Rough figures, taken from calculations and perturbed at random

rhombohedral lanthanum aluminate (LaAlO₃) (space group No. 167), Ge interstitial migration, rhombohedral, net charge +4; approximate r2SCAN; barrier to migration in the [1 2 1̄] direction: 1.59 eV
orthorhombic hafnium oxide (HfO₂) (space group No. 29), defect pair of an O monovacancy and F on the O site (V_O–F_O); approximate HSE06; E_bind (Fermi energy at the conduction band edge, energy cost of separating the pair): 0.7 eV
alpha-alumina (space group No. 167), defect pair of Zn on the Al site and Hf on the Al site (Zn_Al–Hf_Al); approximate HSE06; E_bind (Hf_Al⁺ + Zn_Al⁰ -> (Hf_Al–Zn_Al)⁺, energy cost of separating the pair): 0.1 eV
quartz (silica) (space group No. 154), defect pair of interstitial F and Mg on the Si site (Fᵢ–Mg_Si); approximate HSE06 (remark: Mg_Si–F_i(-3) may not be converged; Mg_Si–F_i can rearrange into a lower defect); (3−/2−) defect level above the top of the valence band: 4.35 eV
4H-silicon carbide, defect pair of antisite Si on the C sublattice and F on the C site (Si_C–F_C); approximate HSE06; E_bind (F_C⁻ + Si_C⁰ -> (F_C–Si_C)⁻, energy cost of separating the pair): 1.55 eV
silicon (Si), defect pair of a Zn substitutional and a Sb substitutional (Zn_Si–Sb_Si); approximate HSE06 (remark: at or just beyond a band edge in HSE06); (0/+) defect level above the top of the valence band: 0.07 eV
bixbyite In2O3 (space group Ia-3), Hf on In's site next to Ti on In's site; approximate HSE06; E_bind (neutral pair from neutral constituents, energy cost of separating the pair): 0.04 eV
monoclinic zirconia (ZrO₂) (space group No. 14), Ca interstitial migration, monoclinic, doubly positive; approximate HSE06; ΔEm for migration in the (1̄ 0 2) plane: 1.95 eV
aluminum arsenide (AlAs), Se–vacancy pair moving on the As sublattice, doubly positive; approximate r2SCAN (remark: The guest and the vacancy have formal charges of one sign, so they may repel, and be kept together only by the definition); 3D migration barrier: 2.45 eV
wurtzite GaN (space group P63mc), B on Ga's site next to interstitial H; approximate HSE06; E_bind (B_Ga⁰ + Hᵢ⁺ -> (B_Ga–Hᵢ)⁺, energy cost of separating the pair): 1.56 eV
zinc blende boron arsenide, defect pair of C on the As site and Be on the B site (C_As–Be_B); approximate HSE06 (remark: Be_B–C_As(0) may not be converged); E_bind (Be_B⁻ + C_As⁻ + 2 h⁺ -> (Be_B–C_As)⁰, energy cost of separating the pair): 0.88 eV
sinoite (disilicon dinitride oxide), B on the Si site (B_Si); approximate HSE06; (0/+) defect level above the top of the valence band: 0.75 eV